Estimated by a model fitted to DFT

crystal  symmetry  case  theory  remark  result
hexagonal La2O3  P-3m1  Ta on La's site next to interstitial H  surrogate HSE06  -  binding energy (positive if they attract) (between neutral defects) 3.27 eV
2H-MoS₂  -  missing Mo atom paired with a Nb dopant on a Mo site (VMo–NbMo)  ML-estimated HSE06  shallow levels aren't counted  transition level above valence band (0/-1) 0.13 eV
ZrO2  P21/c  S migration by the interstitial mechanism, monoclinic, charge 0  estimated HSE06  -  migration barrier 1.76 eV
fluorite CeO₂  -  Zn dopant on a Ce site paired with a N dopant on an O site (ZnCe–NO)  ML-HSE06  shallow levels aren't counted  transition level above valence band (+1/-3) 2.21 eV
AlN  -  Si hopping between interstitial positions, charge state +2  surrogate HSE06  -  migration barrier 1.23 eV
rhombohedral LaAlO₃  -  Y dopant on an Al site paired with a Sn dopant on an Al site (YAl–SnAl)  surrogate HSE06  -  binding energy (positive if they attract) (Sn_Al(0) + Y_Al(0) + e⁻ → Sn_Al–Y_Al(-1)) 0.03 eV
bixbyite In₂O₃  Ia-3  interstitial H paired with a Be dopant on an In site (Hᵢ–Be(In))  estimated HSE06  -  binding energy (positive if they attract) (between neutral defects) 2.57 eV
α-Al₂O₃  R-3c  interstitial F paired with a Cl dopant on an O site (Fᵢ–Cl(O))  ML-estimated HSE06  shallow levels aren't counted  transition level above valence band (+2/+1) 0.59 eV
zircon-type ZrSiO₄  -  C dopant on an O site paired with an Al dopant on a Zr site (CO–AlZr)  ML-predicted HSE06  -  binding energy (positive if they attract) (Al_Zr(-1) + C_O(+4) → Al_Zr–C_O(+3)) 3.32 eV
anatase (TiO₂)  -  interstitial Cr paired with a Nb dopant on a Ti site (Crᵢ–Nb(Ti))  ML-estimated HSE06  -  binding energy (positive if they attract) (Fermi level at the conduction band's bottom) 0.09 eV
monoclinic HfO2  P21/c  In on Hf's site next to Mo on Hf's site  ML-estimated HSE06  shallow levels aren't counted  transition level above valence band (+2/+1) 0.15 eV
Si  -  interstitial vanadium paired with interstitial Li  estimated HSE06  -  binding energy (positive if they attract) (Li_i(+1) + vanadium_i(0) + e⁻ → Li_i–vanadium_i(0)) 0.65 eV
InP  -  Si dopant on a P site paired with an As dopant on an In site (SiP–AsIn)  ML-predicted HSE06  -  binding energy (positive if they attract) (As_In(+1) + Si_P(-1) → As_In–Si_P(0)) 0.85 eV
zinc-blende Si₀.₅Ge₀.₅  -  Sn dopant on a Ge site paired with a S dopant on a Si site (SnGe–SSi), an ordered alloy  surrogate HSE06  -  binding energy (positive if they attract) (S_Si(+2) + Sn_Ge(0) → S_Si–Sn_Ge(+2)) 0.23 eV
rutile SnO2  P42/mnm  C on O's site next to K on Sn's site  ML-predicted HSE06  -  binding energy (positive if they attract) (between neutral defects) 7.36 eV
α-quartz SiO₂  P3₂21  Sn dopant on a Si site paired with a Na dopant on a Si site (SnSi–NaSi)  surrogate HSE06  shallow levels aren't counted  transition level above valence band (-2/-3) 4.12 eV